* intermetallic Ti<sub>4</sub>CuW in I4: ML-PBEsol elastic shear modulus 48 GPa
* SnTeO5 in C2/c: ML-r2SCAN elastic shear modulus 85 GPa
* Li<sub>8</sub>Ca<sub>6</sub>Mg<sub>7</sub>P<sub>11</sub> (lithium calcium magnesium phosphide) in Cmcm: ML-r2SCAN elastic shear modulus 44 GPa
* Ti<sub>9</sub>In<sub>4</sub>C<sub>6</sub> (titanium indium carbide) in R-3m: ML-r2SCAN elastic shear modulus 100 GPa
* Nb<sub>5</sub>La<sub>3</sub>K<sub>3</sub>Sb<sub>3</sub>As<sub>6</sub> in P6<sub>3</sub>/mmc: ML-r2SCAN elastic shear modulus 30 GPa
* BaZnCl<sub>4</sub> (barium zinc chloride) in I4<sub>1</sub>/a: ML-r2SCAN+rVV10 elastic shear modulus 12 GPa
* intermetallic AuAlBi in P4/nmm: ML-r2SCAN elastic shear modulus 15 GPa
* Bi<sub>12</sub>Ni<sub>5</sub>AlTi<sub>6</sub>Sc<sub>2</sub>Ac<sub>3</sub> in R-3m: ML-r2SCAN elastic shear modulus 43 GPa
* La<sub>2</sub>Sc<sub>3</sub>Si<sub>2</sub>Ni<sub>11</sub>Pt<sub>8</sub> in Pm: ML-r2SCAN elastic shear modulus 63 GPa
* ZnAl2As2Se in Cmc21: ML-r2SCAN+rVV10 elastic shear modulus 38 GPa
* Mg4Al3Ga10BO25 in Pm: ML-r2SCAN elastic shear modulus 93 GPa
* ZrTa<sub>3</sub>B<sub>6</sub> (zirconium tantalum boride) in Amm2: ML-r2SCAN elastic shear modulus 232 GPa
* TbTaC<sub>2</sub> (terbium tantalum carbide) in R-3m: ML-r2SCAN elastic shear modulus 168 GPa
* Y<sub>6</sub>Ni<sub>3</sub>Mo<sub>3</sub>C<sub>4</sub> (yttrium nickel molybdenum carbide) in P6<sub>3</sub>/mmc: ML-r2SCAN elastic shear modulus 55 GPa
* intermetallic Sr<sub>6</sub>Y<sub>9</sub>Al<sub>15</sub>Pd<sub>10</sub> in R-3m: ML-r2SCAN elastic shear modulus 36 GPa
* Ag<sub>6</sub>Au<sub>5</sub>Sb (silver gold antimonide) in Immm: ML-r2SCAN elastic shear modulus 21 GPa
* Ca<sub>5</sub>ZnSi<sub>2</sub> (calcium zinc silicide) in I4/mcm: ML-r2SCAN elastic shear modulus 24 GPa
* intermetallic KCa<sub>2</sub>In<sub>6</sub> in I4/mmm: ML-r2SCAN elastic shear modulus 20 GPa
* AcH₆NaRu in No. 156: ML-r2SCAN elastic shear modulus 33 GPa
* Al5VMoW5 in P21/m: ML-r2SCAN elastic shear modulus 101 GPa
* Y9Be2Zn3Ni4 in P1: ML-r2SCAN elastic shear modulus 24 GPa
* intermetallic Ca<sub>2</sub>IrGa<sub>6</sub> in I4<sub>1</sub>/amd: ML-r2SCAN elastic shear modulus 37 GPa
* Pd<sub>5</sub>TiP (palladium titanium phosphide) in P4/mmm: ML-r2SCAN elastic shear modulus 62 GPa
* WNiBiNaO<sub>6</sub> in P2<sub>1</sub>: ML-r2SCAN elastic shear modulus 58 GPa